Estimated by a model fitted to DFT

Te(10-10) on top of SrS2(100)
functional: ML-r2SCAN+rVV10
separation work: 0.4 J/m2

Mo2B(101) on top of Bi2Sn2O7(110)
functional: ML-r2SCAN+rVV10
remark: this method failed a lab check: work of separation
separation work: 2.13 J/m2

β-Co(100) on top of Ti2O3(11-20)
functional: ML-r2SCAN+rVV10
separation work: 2.75 J/m2

P4/mbm Hf3Si2(111) on P63/mmc Ti2AlC(0001)
functional: ML-r2SCAN+rVV10
separation work: 3.8 J/m2

Nb3Pt(100) on top of ScS(100)
functional: ML-r2SCAN+rVV10
separation work: 2.33 J/m2

Ag3Sn(100) on top of TaMoN(001)
functional: ML-r2SCAN+rVV10
separation work: 1.41 J/m2

Pt3Te4(0001) on top of TiAl(101)
functional: ML-r2SCAN+rVV10
separation work: 1.5 J/m2

Ti2GaC(0001) on top of Ge4As2Te7(0001)
functional: ML-r2SCAN+rVV10
remark: this method failed a lab check: work of separation
separation work: 2.59 J/m2

ZnPdF6(0001) on top of Se(10-10)
functional: ML-r2SCAN+rVV10
separation work: 0.52 J/m2

YCu5(0001) on top of TbTe(100)
functional: ML-r2SCAN+rVV10
separation work: 1.61 J/m2

Sb2Te(0001) on top of ZrRh3(110)
functional: ML-r2SCAN+rVV10
separation work: 2.94 J/m2

Zr2InN(0001) on top of Zr3AlN(001)
functional: ML-r2SCAN+rVV10
separation work: 3.52 J/m2